However they are worded, all statements below give machine-learned estimates of the named method's results, not calculations or measurements. Some random noise has been added.

The table lists the surrogate DFT-r2SCAN energy of segregation (dopant at the optimal interface site minus dopant in the semiconductor) for a single palladium interstitial at the cobalt disilicide (fluorite type)/silicon(111) interface (remark: an idealized interface) as -0.6 eV.
The surrogate DFT-r2SCAN number for the segregation energy of vanadium at an interstitial site at the junction of ytterbium and germanium(110) (remark: an idealized interface) is -2.88 eV.
As for an interstitial ruthenium atom at an interface site in the trivanadium silicide/silicon(110) stack (remark: an idealized interface), the interfacial dopant segregation energy with surrogate DFT-r2SCAN comes out at -2.0 eV.
The predicted segregation energy (best interface site versus semiconductor bulk, negative values favour pile-up) for an extra sulfur atom between lattice sites at the interface of YGa2 (relaxed from COD 1523117) on SiGe(110) (remark: an idealized interface), using surrogate DFT-r2SCAN, is about -2.8 eV.
Result for substitutional aluminum on the Si site at the silicon(111) face beneath a layer of ZrW2 (remark: an idealized interface), surrogate DFT-r2SCAN level, interfacial segregation energy (energy at the preferred interface site, taking the semiconductor interior as zero): -0.91 eV.
What does surrogate DFT-r2SCAN give for the dopant segregation energy (positive if the dopant prefers the semiconductor interior to every interface site) of the palladium interstitial at the LaCu2 (relaxed from COD 1524225)/SiGe(100) interface (remark: an idealized interface)? -2.30 eV.
